# Approximate values from a learned model for possibly hypothetical materials (not first-principles results)

MoBa4N5 (I4/m), (310) surface
functional: ML-r²SCAN
surface energy: 0.43 J/m2